## ZnHoAs (Pnma)
ML-r2SCAN results
Poisson's ratio ν: 0.262

## USb2 (P4/nmm)
ML-r2SCAN results
Poisson's ratio ν: 0.252

## Mo2VTa (P4/mmm)
ML-r2SCAN results
Poisson's ratio ν: 0.367

## Ca2MgGe2S7 (P-421m)
ML-r2SCAN results
Poisson's ratio ν: 0.332

## Zr2SbCu (P4/mmm)
ML-r2SCAN results
Poisson's ratio ν: 0.309

## CdRuLa4 (F-43m)
ML-r2SCAN results
Poisson's ratio ν: 0.358

## NiLaGa2 (Cmcm)
ML-r2SCAN results
Poisson's ratio ν: 0.320

## Y3GaO (Cmcm)
ML-r2SCAN+rVV10 results
Poisson's ratio ν: 0.231

## Sc4SiO8 (C2/m)
ML-r2SCAN results
Poisson's ratio ν: 0.311

## Ca2Ge3Hg2 (C2/m)
ML-r2SCAN results
Poisson's ratio ν: 0.315

## Bi4Sb8Pt3Rh (I4/mmm)
ML-r2SCAN+rVV10 results
Poisson's ratio ν: 0.325

## W3Pd19OsNb3Lu (P1)
ML-r2SCAN results
Poisson's ratio ν: 0.327